{"compound": "Sr2GaAlS5", "space_group": "No. 36", "system": "point defect H(i), in the growth limit that most favours this defect", "method": "ML-r2SCAN+rVV10 with HSE06 band edges", "remark": "further charges may be stable", "formation energy with Fermi level in mid gap [eV]": 1.4}
{"compound": "AlGaO3", "space_group": "No. 12", "system": "point defect Na(i)", "method": "an ML model of the study of a defect (r2SCAN, against HSE06's band edges)", "remark": "further charges may be stable", "defect's formation energy in mid-gap, under the growth that favours it [eV]": 2.4}